Formula, Space group, System, Theory, Result
BeRb2K8As2P2, P1, temperature: 300, ML-r2SCAN+rVV10, "directionally averaged lattice thermal conductivity κl at 300 K for a monoisotopic composition (Peierls–Boltzmann equation, r2SCAN) 0.53 W/(m K)"
CaZn15S16, C2/m, at 300 K, ML-DFT-r2SCAN, lattice thermal conductivity without isotope scattering 8.1 W/(m K)
K3Ba3Ni4SbO12, P63/mcm, at 300 K, ML-r2SCAN+U, lattice thermal conductivity without isotope scattering 2.51 W/(m K)
GaInZnS4, P2_1/m, temperature: 300, ML-r2SCAN+rVV10, "directionally averaged lattice thermal conductivity κl at 300 K for a monoisotopic composition (Peierls–Boltzmann equation, r2SCAN) 5.3 W/(m K)"
Pt2AgBS4, Pmna, temperature: 300, ML-DFT-r2SCAN, "directionally averaged lattice thermal conductivity κl at 300 K for a monoisotopic composition (Peierls–Boltzmann equation, r2SCAN) 4.4 W/(m K)"
Mo3AlMgNaO12, P-1, -, ML-DFT-r2SCAN, "directionally averaged lattice thermal conductivity κl at 300 K for a monoisotopic composition (Peierls–Boltzmann equation, r2SCAN) 1.30 W/(m K)"
Ge3H8C12N3Cl2O8, C2/c, -, ML-DFT-r2SCAN, "directionally averaged lattice thermal conductivity κl at 300 K for a monoisotopic composition (Peierls–Boltzmann equation, r2SCAN) 1.36 W/(m K)"
BaZnO2, P3121, at 300 K, ML-DFT-r2SCAN, lattice thermal conductivity without isotope scattering 2.89 W/(m K)
ZnHoTlSe3, Cmcm, at 300 K, ML-r2SCAN+rVV10, lattice thermal conductivity without isotope scattering 0.86 W/(m K)
Sc4Mn2Ca4K2O15, Imm2, at 300 K, ML-r2SCAN+U, lattice thermal conductivity without isotope scattering 4.3 W/(m K)
C3H5ClN4O4, P2_1/c, at 300 K, ML-DFT-r2SCAN, lattice thermal conductivity without isotope scattering 1.38 W/(m K)
MgCdHg2S4, Pmn2_1, temperature: 300, ML-r2SCAN+rVV10, "directionally averaged lattice thermal conductivity κl at 300 K for a monoisotopic composition (Peierls–Boltzmann equation, r2SCAN) 0.85 W/(m K)"
Ni2ZrO4, P4322, -, ML-DFT-r2SCAN, "directionally averaged lattice thermal conductivity κl at 300 K for a monoisotopic composition (Peierls–Boltzmann equation, r2SCAN) 9.2 W/(m K)"
MnTiO3, R-3, -, ML-r2SCAN+rVV10, "directionally averaged lattice thermal conductivity κl at 300 K for a monoisotopic composition (Peierls–Boltzmann equation, r2SCAN) 8.4 W/(m K)"
AuBaH, P4/nmm, temperature: 300, ML-DFT-r2SCAN, "directionally averaged lattice thermal conductivity κl at 300 K for a monoisotopic composition (Peierls–Boltzmann equation, r2SCAN) 1.36 W/(m K)"
Zn3Al6SrBa2S15, P2, at 300 K, ML-DFT-r2SCAN, lattice thermal conductivity without isotope scattering 1.16 W/(m K)